Estimates for ideal, clean interfaces

ML-predicted r2SCAN+rVV10 gives a cubic Na(110)/tetragonal Ni3P(100) junction a work of separation (WoS) of 1.6 J/m². ML-predicted r2SCAN+rVV10 gives P63/mmc Tc(0001) on Pm-3m Ni3Ge(100) a work of separation (WoS) of 5.28 J/m².